Estimates for ideal, clean interfaces

cubic iridium(111) on a monoclinic tantalum triselenide (10-1) substrate by ML-estimated r2SCAN+rVV10 => work of separation 1.01 J/m²